Surrogate-model predictions

{"formula": "body-centered cubic Mo (110) on a tetragonal Ti3Ge (110) substrate", "xc": "surrogate r²SCAN+rVV10", "work of separation per unit area [J/m2]": 4.2}
{"formula": "tetragonal NdOBr (001) on an orthorhombic PrScO3 (001) substrate", "xc": "surrogate r²SCAN+rVV10", "work of separation per unit area [J/m2]": 0.5}
{"formula": "hexagonal TaB2 (10-12) on an orthorhombic perovskite BaTiO3 (100) substrate", "xc": "surrogate r²SCAN+rVV10", "remark": "this method failed a lab check: work of separation", "work of separation per unit area [J/m2]": 2.3}
{"formula": "I4/mmm Mn2Au(001) on Fm-3m PaN(100)", "xc": "surrogate r²SCAN+rVV10", "work of separation per unit area [J/m2]": 2.5}
{"formula": "α-Ti2Se (010) on an α-W (111) substrate", "xc": "surrogate r²SCAN+rVV10", "work of separation per unit area [J/m2]": 4}
{"formula": "Fd-3m ZrW2(100) on Fm-3m Ir(110)", "xc": "surrogate r²SCAN+rVV10", "work of separation per unit area [J/m2]": 6.5}
{"formula": "cubic Laves phase YPt2 (100) on an A15 Nb3Au (110) substrate", "xc": "surrogate r²SCAN+rVV10", "work of separation per unit area [J/m2]": 3.8}
{"formula": "Pm-3m TbZn(111) on R-3 MnTiO3(0001)", "xc": "surrogate r²SCAN+rVV10", "remark": "this method failed a lab check: work of separation", "work of separation per unit area [J/m2]": 2.8}
{"formula": "tetragonal SnO2 (100) on a cubic SrS (100) substrate", "xc": "surrogate r²SCAN+rVV10", "work of separation per unit area [J/m2]": 0.7}
{"formula": "I41/amd Sn(100) on P42/mnm TaO2(101)", "xc": "surrogate r²SCAN+rVV10", "work of separation per unit area [J/m2]": 1.1}
{"formula": "hexagonal CdSe (10-10) on a cubic SrS (100) substrate", "xc": "surrogate r²SCAN+rVV10", "work of separation per unit area [J/m2]": 0.5}
{"formula": "cubic V3Si (100) on a rhombohedral NaYS2 (0001) substrate", "xc": "surrogate r²SCAN+rVV10", "remark": "this method failed a lab check: work of separation", "work of separation per unit area [J/m2]": 0.9}